Surrogate-model predictions

Q: What does ML-estimated r2SCAN+rVV10 give for F-43m LiZnN(110) on I-43d Th3Sb4(110)?
A: The interface separation energy is 1.6 J/m².